{"compound": "Ti3Ge4AsO16", "space_group": "Cm", "method": "ML-HSE06", "ε_∞": 4.54}
{"compound": "Cs8Ba6Ti2PbO15", "space_group": "P2", "method": "ML-r²SCAN+rVV10", "B_0 [GPa]": 38.6}